{"compound": "Sc5PdN4", "space_group": "P4/mmm", "method": "ML-r2SCAN", "ωp [eV]": 3.9}
{"compound": "GaRh2Si2", "space_group": "P4/mbm", "method": "ML-r2SCAN", "intrinsic resistivity at 300 K [μΩ·cm]": 32}
{"compound": "LiNbO2", "space_group": "R3m", "system": "N at the O position (N_O)", "method": "ML-r2SCAN with HSE06 band edges", "remark": "further charges may be stable", "trap level Et − Ev (+1/0) [eV]": 0.0}
{"compound": "Y4Mg5In7Pd8", "space_group": "P21/m", "method": "ML-r2SCAN", "shear modulus μ [GPa]": 27}
{"compound": "CdO", "space_group": "P63mc", "system": "migration of the Cd interstitial, ion charge: 2, path: the easiest", "method": "ML-r2SCAN on a learned potential's paths", "diffusion energy barrier [eV]": 0.2}
{"compound": "tantalum digermanide/germanium(110) Schottky contact", "method": "ML-r2SCAN with HSE06 band edges", "remark": "this method failed a lab check", "electron Schottky barrier [eV]": 0.6}
{"compound": "NaGaO2", "space_group": "R-3m", "system": "Co on O's site", "method": "ML-r2SCAN with HSE06 band edges", "remark": "further charges may be stable", "trap level Et − Ev (0/-1) [eV]": 3.8}
{"compound": "interface of Si0.96875Ge0.03125 with Si0.625Ge0.375, strained to Si0.5Ge0.5 (001)", "method": "ML-HSE06 with spin–orbit coupling", "remark": "this method failed a lab check", "conduction band offset ΔEc (positive if lower in Si0.96875Ge0.03125) [eV]": 0.3}